In place of calculations or measurements, all entries below give a machine-learned model's estimate of what the named method would yield. Some random noise has been added.

For a system consisting of Zr at an interstitial site located at the Si(001)/TaIr3 boundary (remark: an idealized interface), the estimated r2SCAN segregation energy (minimum dopant energy over interface sites minus its energy within the semiconductor) is about -2.6 eV.
Estimated HSE06 | F on the Ge sublattice directly beside one Na atom in an interstitial position in germanium (remark: all defects neutral) | defect-pair binding energy | 1.4 eV
For a system consisting of Os(0001) bonded to β-gallia-type Ga2O3(100) with B at a dose of 1.4e15 cm^-2 in between (remark: this method failed a lab check: a work of adhesion's change between two substrates), the estimated r2SCAN+rVV10 work of adhesion (energy per area to part the interface into relaxed surfaces, leaving the impurity where the energy is lower) is about 1.51 J/m².
For reference, the estimated r2SCAN+rVV10 relaxed interfacial work of separation for an overlayer of Ag(111) on spinel-type MgAl2O4(001) with 1.06 ML of O at the buried interface (remark: this method failed a lab check: a work of adhesion's change between two substrates) is 0.5 J/m².
The estimated r2SCAN solute segregation energy (energy with the dopant at its preferred interface site less that with it in the semiconductor) for TiAl3 on Si(111) with one Mn atom in an interstitial position at the interface (remark: an idealized interface) is -3.1 eV.
The value we adopt for the estimated r2SCAN relaxed adhesion energy (work per area to split the interface, minimized over which surface keeps the impurity) of the interface between Al3Sc(111) and WSi2(001) (molybdenum disilicide structure) containing Zr at 9.7 atoms per nm² (remark: not checked against measurements) is 2.9 J/m².
According to estimated r2SCAN+rVV10, the relaxed separation energy per unit area for the Fe(110)-on-rock salt-type NaCl(110) interface carrying Cr at 13.7 atoms per nm² (remark: this method failed a lab check: a work of adhesion's change between two substrates) equals 0.8 J/m2.
Estimated r2SCAN segregation energy per dopant atom for the Zr interstitial at the interface of Ge(110) with an overlayer of Tl (remark: an idealized interface): -2.0 eV.
For Fe on the Si sublattice immediately neighbouring an interstitial Sc atom in SiGe, estimated HSE06 gives the neutral-pair binding energy as 2.2 eV.
